# A fitted model's guesses

When SrLa2Si2 (Fddd) is calculated with ML-r²SCAN, the volume-normalised absorption cross-section of a small spherical particle in water over 700–1350 nm is 5.08 μm²/μm³. We ran ML-r²SCAN on Zn2ZrSn (P4/mmm) and found that its resistivity–mean free path product along the worst axis is 16.0 ×10⁻¹⁶ Ω m². We ran ML-r2SCAN+rVV10 on RuAl(110) on top of Sr-terminated SrSnO$_{3}$(010) (remark: this method failed a lab check) and found that its adhesion energy W$_{ad}$ (capped at twice the metal's surface energy) is 0.97 J/m2. We ran ML-r2SCAN+U shifted to the HSE06 gap on LiAlUCl$_{6}$ (P$\bar{3}$1c) and found that its birefringence at 589 nm is 0.030.